Estimates from a network trained on simulations for known or invented materials.

Calculations on LiSb₂SeClO₁₀(001) (space group I-42m, #121) with ML-r2SCAN yield an ionization potential of 7.84 eV.